Pb5ZrTi4O15 in Cmm2, (113) surface by ML-r2SCAN+rVV10 -> E_surf 1.2 J m-2